Neural-network predictions for real and hypothetical materials (not simulated directly).

ML-r2SCAN+rVV10 run on cubic MgAl2O4(110) on a proustite Ag3AsS3(11-20) substrate (remark: this method failed a lab check) finished: work of separation = 0.87 J/m^2
ML-r2SCAN+rVV10 run on monoclinic As2S3(010) on a hexagonal Zr(0001) substrate (remark: this method failed a lab check) finished: work of separation = 3.44 J/m^2
ML-r2SCAN+rVV10 run on tetragonal MoO2(100) on a tetragonal MgF2(101) substrate, coincidence cell 2 (remark: this method failed a lab check) finished: work of separation = 1.90 J/m^2
ML-r2SCAN+rVV10 run on trigonal CaZn2As2(0001) on a eulytite-type Bi4Ge3O12(110) substrate (remark: this method failed a lab check) finished: work of separation = 0.81 J/m^2
ML-r2SCAN+rVV10 run on Fm-3m MgO(100) on Fm-3m LiBr(100) (remark: this method failed a lab check) finished: work of separation = 0.32 J/m^2
ML-r2SCAN+rVV10 run on hexagonal WC(10-10) on a cubic LaZn(110) substrate, coincidence cell 2 (remark: this method failed a lab check) finished: work of separation = 3.29 J/m^2
ML-r2SCAN+rVV10 run on Fd-3m ZnAl2O4(100) on Pnna GeAsSe(001) (remark: this method failed a lab check) finished: work of separation = 0.71 J/m^2
ML-r2SCAN+rVV10 run on fcc Pd(100) on a cubic Si(110) substrate, coincidence cell 2 (remark: this method failed a lab check) finished: work of separation = 4.50 J/m^2
ML-r2SCAN+rVV10 run on CrB-type NiB(010) on a rhombohedral Al2O3(01-12) substrate, coincidence cell 3 (remark: this method failed a lab check) finished: work of separation = 1.06 J/m^2
ML-r2SCAN+rVV10 run on hexagonal Zn(0001) on a monoclinic Nb2O5(100) substrate (remark: this method failed a lab check) finished: work of separation = 0.53 J/m^2
ML-r2SCAN+rVV10 run on triclinic HfZrO4(101) [baddeleyite (-101)] on a cubic KMgF3(100) substrate (remark: this method failed a lab check) finished: work of separation = 1.30 J/m^2
ML-r2SCAN+rVV10 run on cubic Ba3SnO(110) on a rock-salt MgO(100) substrate (remark: this method failed a lab check) finished: work of separation = 0.30 J/m^2
ML-r2SCAN+rVV10 run on trigonal La2O2Se(01-11) on a tetragonal ZnSnP2(110) substrate (remark: this method failed a lab check) finished: work of separation = 0.69 J/m^2
ML-r2SCAN+rVV10 run on fcc Ni(111) on a cubic MgSe(100) substrate (remark: this method failed a lab check) finished: work of separation = 1.31 J/m^2
ML-r2SCAN+rVV10 run on tetragonal TlInTe2(110) on an α-V2C(110) substrate (remark: this method failed a lab check) finished: work of separation = 2.55 J/m^2
ML-r2SCAN+rVV10 run on rhombohedral AlF3(11-20) on a hexagonal In2Se3(10-10) substrate (remark: this method failed a lab check) finished: work of separation = 0.45 J/m^2
ML-r2SCAN+rVV10 run on I41/a BaWO4(112) on P-4m2 InGaAs2(112) [zincblende (110)] (remark: this method failed a lab check) finished: work of separation = 0.67 J/m^2
ML-r2SCAN+rVV10 run on P4/nmm PaAs2(001) on Pnma BaCu2Se2(100) (remark: this method failed a lab check) finished: work of separation = 1.28 J/m^2
ML-r2SCAN+rVV10 run on P63/mmc AuSn(10-11) on Pm-3m NiAl(110) (remark: this method failed a lab check) finished: work of separation = 2.12 J/m^2
ML-r2SCAN+rVV10 run on Im-3m Nb(110) on Ia-3 Mg3P2(110) (remark: this method failed a lab check) finished: work of separation = 2.23 J/m^2
ML-r2SCAN+rVV10 run on cubic PbSe(110) on an orthorhombic Sb2Se3(100) substrate (remark: this method failed a lab check) finished: work of separation = 0.36 J/m^2
ML-r2SCAN+rVV10 run on AuCu3-type TmIn3(110) on a cubic BaSnO3(100) substrate (remark: this method failed a lab check) finished: work of separation = 2.54 J/m^2
ML-r2SCAN+rVV10 run on Pm-3m BaMoO3(100) on P41212 TeO2(101) (remark: this method failed a lab check) finished: work of separation = 1.64 J/m^2
ML-r2SCAN+rVV10 run on hexagonal Hf(0001) on a monoclinic Ta2O5(111) substrate (remark: this method failed a lab check) finished: work of separation = 2.94 J/m^2
ML-r2SCAN+rVV10 run on brownmillerite-type Ca2Al2O5(010) on a benitoite-type BaTiSi3O9(11-20) substrate (remark: this method failed a lab check) finished: work of separation = 2.07 J/m^2
ML-r2SCAN+rVV10 run on Im-3m Fe(100) on Pnma Sb2Se3(100) (remark: this method failed a lab check) finished: work of separation = 2.04 J/m^2
ML-r2SCAN+rVV10 run on I41md NbP(001) on Fd-3m Si(111), fit 4 (remark: this method failed a lab check) finished: work of separation = 3.69 J/m^2
ML-r2SCAN+rVV10 run on I41md NbP(001) on Fm-3m TiN(100), fit 2 (remark: this method failed a lab check) finished: work of separation = 2.72 J/m^2
ML-r2SCAN+rVV10 run on tetragonal MgF2(100) on a rhombohedral Bi(0001) substrate (remark: this method failed a lab check) finished: work of separation = 0.22 J/m^2
ML-r2SCAN+rVV10 run on hexagonal MnSb(10-10) on a cubic PtP2(100) substrate (remark: this method failed a lab check) finished: work of separation = 1.58 J/m^2
ML-r2SCAN+rVV10 run on Fm-3m Rb2O(110) on P42/mnm SnO2(110) (remark: this method failed a lab check) finished: work of separation = 1.46 J/m^2
ML-r2SCAN+rVV10 run on tetragonal W5Si3(100) on an orthorhombic Na3AgO2(110) substrate (remark: this method failed a lab check) finished: work of separation = 2.13 J/m^2